Values estimated by a neural network for known or invented materials:

With ML-HSE06, we obtain for a (1 0 0)-oriented surface of Ba2NF in Fd-3m (from the bulk band edges) an ionisation energy of 2.3 eV. With ML-r²SCAN+rVV10, we obtain for a (1 0 0)-oriented surface of AuI (gold(I) iodide) in P42/ncm (from the bulk band edges) an ionisation energy of 5.3 eV.